Estimates from a network trained on simulations for materials that may not exist

With ML-hybrid DFT (HSE06), we obtain for CuLaTe₂ (space group P3m1) a predicted energy gap of 1.45 eV.